Calculated results with some random noise added

1. Y2O3 (space group Ia-3), interstitial Al in charge state +3, bixbyite: approximate r2SCAN diffusion barrier (in all three dimensions) 1.8 eV
2. zinc-blende GaAs, complex of a S atom occupying an As site and Te replacing an As atom: approximate HSE06 pair binding energy at total charge +2 -0.1 eV
3. Al2O3 (space group C2/m), Pt migration by the interstitial mechanism, θ-phase, charge 0: approximate r2SCAN kinetic barrier to long-range diffusion (along [0 1 0]) 1 eV
4. monoclinic HfO2 (space group P21/c), single N atom replacing O paired with In at a site normally held by Hf at nearest-neighbour distance: approximate HSE06 complex binding energy for total charge +3 1.58 eV